{"formula": "matlockite-type PbBrF(001)/trigonal La₂O₃(011̄1) junction", "xc": "ML-r2SCAN+rVV10 with HSE06 band edges", "VBO (film relative to the substrate) [eV]": -1.08}
{"formula": "Li-Pm-Tl compound Li₂PmTl", "sg": "Fm3̄m, #225", "xc": "ML-r2SCAN", "ρ(300 K) [uOhm cm]": 47}
{"formula": "Be₂Cd₃SeS₄", "sg": "I4̄m2, #119", "case": "Cd hopping between interstitial positions, ion charge: 2, path: the easiest", "xc": "ML-r2SCAN+rVV10 on a learned potential's paths", "barrier height for migration [eV]": 0.40}
{"formula": "rubidium sodium ruthenium bromide Rb₂NaRuBr₆", "sg": "C2/m, #12", "case": "(0 1 0) surface", "xc": "ML-r2SCAN+rVV10", "surface energy γ [J/m^2]": 0.24}
{"formula": "Ta₂Si/ZnO(0001)", "xc": "ML-r2SCAN with HSE06 band edges", "remark": "this method failed a lab check", "Ec − EF at the interface [eV]": -0.77}
{"formula": "zirconium tetrafluoride(1 0 0) slab", "sg": "C2/m, #12", "xc": "ML-r2SCAN+rVV10", "surface energy γ [J/m^2]": 0.42}
{"formula": "ScTi₃C₃N", "sg": "R3m, #160", "xc": "ML-r2SCAN", "G [GPa]": 183}
{"formula": "fcc Cu(100)/ε-ZnO₂H₂(101) interface", "xc": "ML-r2SCAN+rVV10 with HSE06 band edges", "remark": "this method failed a lab check", "Ec − EF at the interface [eV]": 1.40}
{"formula": "Ta with Re in solid solution (800 K)", "xc": "ML-r2SCAN", "Gibbs free energy of grain boundary segregation [eV]": -0.13}
{"formula": "amorphous Hf82Co18 oxynitride with 62% N", "xc": "ML-r2SCAN+rVV10", "remark": "a learned potential made the glass", "Young's modulus E [GPa]": 161}
{"formula": "WSiO₅(1 1 0) slab", "sg": "C2/c, #15", "case": "from the bulk band edges", "xc": "ML-HSE06", "ionisation energy [eV]": 9.55}
{"formula": "BeSiAsP", "sg": "Cc, #9", "case": "Ti incorporated on the Si sublattice", "xc": "an ML model of the study of a defect (r2SCAN, against HSE06's band edges)", "remark": "further charges may be stable", "defect formation energy (DFE) with EF at the center of the band gap, under defect-favoring growth conditions [eV]": 1.79}
{"formula": "CsCeCuS3", "sg": "Cmcm", "xc": "ML-r2SCAN+rVV10", "mean κ_lat at room temperature with no phonon–isotope scattering (r2SCAN phonon BTE) [W/m·K]": 2.47}
{"formula": "Ti-Be-Al compound Ti₂Be₁₁Al₁₁", "sg": "P3̄c1, #165", "xc": "ML-r2SCAN", "bulk modulus K [GPa]": 110}
{"formula": "Ca-Ru-Ag compound Ca₂Ru₂Ag", "sg": "P4/mbm, #127", "xc": "ML-r2SCAN", "plasma energy [eV]": 3.30}
{"formula": "Hf-Ir-Zn-Al compound HfIrZnAl", "sg": "F4̄3m, #216", "case": "(1 0 0) surface", "xc": "an ML model of the study of adsorption in HSE06+D4 (starting from r2SCAN+rVV10's structures)", "energy of adsorption of CO from the D4-corrected HSE06 hybrid functional [eV]": -2.00}
{"formula": "Ca3P6O6N8", "sg": "P-3", "case": "(0001) surface, from the bulk band edges", "xc": "ML-HSE06", "ionisation energy [eV]": 5.70}
{"formula": "rubidium indium silicide RbInSi₃", "sg": "Cmcm, #63", "xc": "ML-r2SCAN", "ρ(300 K) [uOhm cm]": 34.3}
{"formula": "strontium palladium arsenide SrPdAs", "sg": "P6̄m2, #187", "xc": "ML-r2SCAN", "plasma energy [eV]": 4.85}
{"formula": "Ca2Mg2Al2Mo7N14", "sg": "C2/c", "case": "Ba on Ca's site", "xc": "ML-HSE06", "remark": "further charges may be stable", "(+/0) level relative to the valence band maximum [eV]": 0.01}
{"formula": "Sc-Ni-Ir compound ScNi₂Ir", "sg": "P4/mmm, #123", "xc": "ML-r2SCAN", "estimated energy band gap [eV]": 0.00}
{"formula": "ordered Cd₀.₂₅Zn₀.₇₅S", "sg": "Cc, #9", "xc": "ML-r2SCAN", "static εr": 8.8}
{"formula": "ordered Sr₂Ge₀.₅Si₀.₅", "sg": "R3̄m, #166", "xc": "ML-r2SCAN", "average linear thermal expansion coefficient at room temperature [ppm/K]": 13.7}
{"formula": "strontium zinc oxysulfide", "sg": "P6₃mc, #186", "xc": "ML-r2SCAN+D4", "static εr": 9.8}
{"formula": "melt-quenched amorphous lanthanum magnesium tantalum oxide (Mg/(La+Mg+Ta) = 0.41, Ta/(La+Mg+Ta) = 0.07)", "xc": "ML-r2SCAN", "remark": "a learned potential made the glass", "formation energy per atom (ΔEf) [eV atom⁻¹]": -3.19}
{"formula": "ordered Hf₀.₈₇₅Ti₀.₁₂₅O₂", "sg": "P1, #1", "xc": "ML-r2SCAN", "r2SCAN-calculated ε_inf": 4.89}
{"formula": "monolayer Bi₂Te₃ supported on Tl(0001)", "xc": "ML-r2SCAN+rVV10", "work per unit area to rigidly separate the interface [J/m^2]": 0.49}
{"formula": "a-HfSiO₄ covered by largely disordered BaRe", "xc": "ML-r2SCAN", "remark": "a learned potential made the glass", "unrelaxed Wad [J/m^2]": 2.54}
{"formula": "C₉H₁₈AgClN₆S₃", "sg": "R3c, #161", "xc": "ML-r2SCAN+rVV10", "effective hole mass [m_0]": 9.7}
{"formula": "melt-quenched amorphous silicon indium oxide (Si₀.₈In₀.₂O₁.₉)", "xc": "ML-r2SCAN+rVV10", "remark": "a learned potential made the glass", "formation energy per atom (E_form) [eV atom⁻¹]": -2.71}
{"formula": "strontium antimonide Sr₄Sb₃", "sg": "I4̄3d, #220", "xc": "ML-r2SCAN+rVV10", "enthalpy of formation [eV atom⁻¹]": -1.25}
{"formula": "AgSbTeSe", "sg": "C2, #5", "xc": "ML-r2SCAN", "G [GPa]": 11.3}